Surrogate-model predictions

baddeleyite-type HfO2, substitutional I impurity at the O site adjacent to a substitutional Ti impurity at the Hf site by surrogate HSE06 (remark: shallow levels aren't counted) -> transition level ε(1+/0) measured from the VBM 3.51 eV
zinc-blende AsGa, substitutional O impurity at the As site adjacent to a substitutional Zr impurity at the Ga site by surrogate HSE06 (remark: shallow levels aren't counted) -> transition level ε(2+/0) measured from the VBM 0.44 eV
sapphire (Al2O3), substitutional P impurity at the Al site adjacent to a substitutional Ti impurity at the Al site by ML-predicted HSE06 (remark: shallow levels aren't counted) -> transition level ε(3-/4-) measured from the VBM 7.63 eV
hexagonal La2O3 [#164], substitutional As impurity at the O site adjacent to a native O interstitial by estimated HSE06 -> E_b (energy released on pairing) for neutral defects 1.95 eV
2H-Se2W, substitutional Ge impurity at the W site adjacent to the Cr interstitial by estimated HSE06 -> E_b (energy released on pairing) for (Ge_W–Cr_i)[0] from Ge_W[2-] + Cr_i[2+] 1.99 eV
C [#227], vacancy-mediated Pd diffusion on the C sublattice, diamond-cubic, neutral charge state by ML-estimated r2SCAN -> migration barrier 8.61 eV
monoclinic O2Zr, substitutional Ga impurity at the Zr site adjacent to a vacancy on the Zr sublattice by ML-estimated HSE06 (remark: shallow levels aren't counted) -> transition level ε(0/1-) measured from the VBM 1.14 eV
alpha-quartz SiO2 [P3221], S on O's site next to Y on Si's site by ML-predicted HSE06 -> E_b (energy released on pairing) for (S_O–Y_Si)[4+] from S_O[2+] + Y_Si[2+] 4.36 eV
zinc-blende InP [#216], substitutional As impurity at the P site adjacent to a vacancy on the In sublattice by ML-estimated HSE06 (remark: shallow levels aren't counted) -> transition level ε(1+/0) measured from the VBM 0.39 eV
HfO4Zr [#7], vacancy on the Zr sublattice adjacent to the Li interstitial, ordered arrangement of the alloy atoms by surrogate HSE06 -> E_b (energy released on pairing) for (V_Zr–Li_i)[1-] from V_Zr[2-] + Li_i[1+] 2.3 eV
Si [#227], vacancy-mediated Ru diffusion on the Si sublattice, diamond-cubic, neutral charge state by ML-estimated HSE06 -> migration barrier 1.85 eV
GaInO4Zn [#10], substitutional Hf impurity at the In site adjacent to a substitutional Nb impurity at the Ga site, ordered arrangement of the alloy atoms by estimated HSE06 -> E_b (energy released on pairing) for neutral defects -0.32 eV
wurtzite BeO [P63mc], Mo on Be's site next to W on Be's site by ML-predicted HSE06 -> E_b (energy released on pairing) for (Mo_Be–W_Be)[5+] from Mo_Be[2+] + W_Be[3+] -3.44 eV
wurtzite OZn, substitutional La impurity at the Zn site adjacent to the Mn interstitial by surrogate HSE06 (remark: shallow levels aren't counted) -> transition level ε(2+/1+) measured from the VBM 1.56 eV
GaN [#186], vacancy-mediated Mn diffusion on the Ga sublattice, wurtzite, 2- charge state by estimated HSE06 -> migration barrier 2.42 eV
wurtzite AlN [#186], substitutional C impurity at the N site adjacent to a substitutional Fe impurity at the Al site by surrogate HSE06 (remark: shallow levels aren't counted) -> transition level ε(0/1-) measured from the VBM 2.21 eV
3C-SiC [F-43m], As on Si's site next to interstitial K by ML-predicted HSE06 (remark: shallow levels aren't counted) -> transition level ε(2+/0) measured down from the CBM 0.12 eV
GeO2 [#152], Bi hopping between interstitial positions, α-quartz, 1+ charge state by estimated r2SCAN -> migration barrier 0.86 eV
ZnTe [F-43m], Cu on Zn's site next to La on Zn's site by estimated HSE06 (remark: shallow levels aren't counted) -> transition level ε(1+/0) measured down from the CBM 2.17 eV
zinc-blende GaSb [F-43m], S on Sb's site next to Si on Sb's site by surrogate HSE06 -> E_b (energy released on pairing) for (S_Sb–Si_Sb)[0] from S_Sb[1+] + Si_Sb[1-] 0.19 eV
AlAs [#216], S hopping between interstitial positions, zinc-blende, 1+ charge state by surrogate HSE06 -> migration barrier 1.38 eV
HfO4Si [#141], Ta hopping between interstitial positions, zircon-type, 3+ charge state by ML-estimated r2SCAN -> migration barrier 0.61 eV
O2Ti [#141], Bi hopping between interstitial positions, anatase, 5+ charge state by ML-predicted HSE06 -> migration barrier 2.09 eV
c-In2O3, substitutional Mn impurity at the In site adjacent to a substitutional Sr impurity at the In site by ML-predicted HSE06 (remark: shallow levels aren't counted) -> transition level ε(1+/0) measured from the VBM 0.94 eV
cubic O3Y2 [#206], substitutional Hf impurity at the Y site adjacent to a substitutional Se impurity at the O site by estimated HSE06 -> E_b (energy released on pairing) for (Hf_Y–Se_O)[0] from Hf_Y[0] + Se_O[0] 0.59 eV
beta-Ga2O3 [#12], substitutional Zr impurity at the Ga site adjacent to the Cr interstitial by ML-estimated HSE06 -> E_b (energy released on pairing) for neutral defects 0.15 eV
tetragonal O3SrTi [#140], substitutional Ta impurity at the Sr site adjacent to the Ni interstitial by estimated HSE06 -> E_b (energy released on pairing) for Fermi level at the conduction band minimum 0.46 eV
molybdenite (MoS2) [#194], substitutional F impurity at the S site adjacent to a substitutional Sc impurity at the Mo site by estimated HSE06 -> E_b (energy released on pairing) for (F_S–Sc_Mo)[2-] from F_S[0] + Sc_Mo[2-] 1.07 eV
CaF2 [#225], vacancy-mediated Y diffusion on the Ca sublattice, fluorite-type, 1- charge state by ML-r2SCAN -> migration barrier 2.64 eV
cubic O3Sc2 [#206], substitutional Mg impurity at the Sc site adjacent to a substitutional Ta impurity at the Sc site by ML-estimated HSE06 -> E_b (energy released on pairing) for neutral defects 4.4 eV
zinc-blende SZn [#216], substitutional Mo impurity at the Zn site adjacent to the Cr interstitial by surrogate HSE06 -> E_b (energy released on pairing) for (Mo_Zn–Cr_i)[3+] from Mo_Zn[2+] + Cr_i[1+] -0.67 eV
2H-S2W [#194], substitutional Al impurity at the W site adjacent to a vacancy on the W sublattice by ML-HSE06 (remark: shallow levels aren't counted) -> transition level ε(2-/3-) measured from the VBM 0.86 eV